Surrogate-model predictions

Q: What does ML-predicted r²SCAN+rVV10 give for Ru(0001) in contact with AlPO4(10−12) (berlinite type) (remark: this method failed a lab check: a work of adhesion's change between two substrates)?
A: The W_sep is 1.05 J m-2.